Estimates, from a fitted model

# ML-estimated heat conductivity [W m⁻¹ K⁻¹]
KCr2BiO8: 1.5
ScLa2GaO6: 3.8
Dy3Al5O12 (Ia-3d): 9
Zr0.42Ti0.58Te2: 4.1
CdTe0.95S0.05: 2.8
Y0.98Nd0.02VO4: 9
Nd4VSb3Se6O7: 1.1
Na9LiAl4Se2S9: 1.1
PtF2: 9
Eu2HfTeO8: 4.2
ScAgS2: 1.4
HLa(WO4)2: 2.3
CoSnRu2: 36
NaBiSeO: 0.9
Sc3Al5O12 (Ia-3d, cubic): 11
YSbO3: 3.1
Na3MnSbSe4: 0.8
Na3GaAs2: 1.7
MgCl1.6Br0.4: 2.8
Ag8Se6Si: 0.25
Li3InP2: 5.4
Zr0.85Pt0.15NiSb: 4.2
Hg0.85Cd0.15Te: 0.9
LuRu4P12: 6.7
CsBiTe2 (Fm-3m, cubic): 0.56
AlLiNb3Se14Tl9: 0.31
Rb2Yb2C3O9: 3.0
IBr2F13: 0.8
Co13Sn8As3 (P-1, triclinic): 6.2
TiSbPd: 3.1
Ba0.72Sr0.28O (Fm-3m, cubic): 1.7
HfSnPb: 14